# Approximate values from a learned model (not simulated directly)

Within ML-HSE06+SOC, In0.75Ga0.25As/Hg0.25Cd0.75S0.8125Te0.1875 on InP(001) (remark: this method failed a lab check) is found to have a hole barrier from In0.75Ga0.25As into Hg0.25Cd0.75S0.8125Te0.1875 of 0.7 eV.